- Mg5PdAl in P4/mmm, no. 123: ML-r2SCAN small-sphere absorption in water over the 400–700 nm range 12 μm²/μm³
- Li3Co4AgTe8 in Cmmm: ML-r2SCAN small-sphere absorption in water over the 400–700 nm range 17 μm²/μm³
- Ba2PtAl in R3m: ML-r2SCAN+rVV10 small-sphere absorption in water over the 400–700 nm range 41 μm²/μm³
- V3Ga3Hg in Cmcm: ML-r2SCAN small-sphere absorption in water over the 400–700 nm range 10 μm²/μm³
- RuNi2Pt in I-4m2: ML-r2SCAN small-sphere absorption in water over the 400–700 nm range 7.6 μm²/μm³
- CaSn4Bi2Pd7 in P4/mmm, no. 123: ML-r2SCAN small-sphere absorption in water over the 400–700 nm range 21 μm²/μm³
- Y3Ru2Sb4 in C2/m: ML-r2SCAN small-sphere absorption in water over the 400–700 nm range 15 μm²/μm³
- Y2La3In in Fmmm, no. 69: ML-r2SCAN small-sphere absorption in water over the 400–700 nm range 17 μm²/μm³
- Ni5CdB4 in C2/m, no. 12: ML-r2SCAN small-sphere absorption in water over the 400–700 nm range 18 μm²/μm³
- SeTa3B8 in P6/mmm: ML-r2SCAN small-sphere absorption in water over the 400–700 nm range 17 μm²/μm³
- Ta3Si2P6Rh8W13 in I-4m2, no. 119: ML-r2SCAN small-sphere absorption in water over the 400–700 nm range 9 μm²/μm³
- YRuRhSn in F-43m, no. 216: ML-r2SCAN small-sphere absorption in water over the 400–700 nm range 14 μm²/μm³
- La6Zn5Sb in Cmmm, no. 65: ML-r2SCAN small-sphere absorption in water over the 400–700 nm range 18 μm²/μm³
- Ca8La10Al6Cu9 in I222, no. 23: ML-r2SCAN small-sphere absorption in water over the 400–700 nm range 25 μm²/μm³
- ErInSnRh3S3 in R-3m: ML-r2SCAN small-sphere absorption in water over the 400–700 nm range 15 μm²/μm³
- Sr4VRh5 in P4/mmm: ML-r2SCAN small-sphere absorption in water over the 400–700 nm range 20 μm²/μm³
- Sr2LaGa2Ge2 in Immm: ML-r2SCAN small-sphere absorption in water over the 400–700 nm range 13 μm²/μm³
- Ni2RuSn4 in P-31m: ML-r2SCAN small-sphere absorption in water over the 400–700 nm range 14 μm²/μm³
- Sr2Pt4Ge3Si in P-4m2: ML-r2SCAN small-sphere absorption in water over the 400–700 nm range 30 μm²/μm³
- Ni2TaAl in Fm-3m, no. 225: ML-r2SCAN small-sphere absorption in water over the 400–700 nm range 9 μm²/μm³
- SbP in P63/mmc, no. 194: ML-r2SCAN small-sphere absorption in water over the 400–700 nm range 8.0 μm²/μm³
- Rh2HfSn in P63/mmc, no. 194: ML-r2SCAN small-sphere absorption in water over the 400–700 nm range 13 μm²/μm³
- Sr2La3Zn9Sn6 in P63/mmc: ML-r2SCAN small-sphere absorption in water over the 400–700 nm range 13 μm²/μm³
- Ca6Y4AlFe2Se8 in P4mm, no. 99: ML-r2SCAN+rVV10 small-sphere absorption in water over the 400–700 nm range 14 μm²/μm³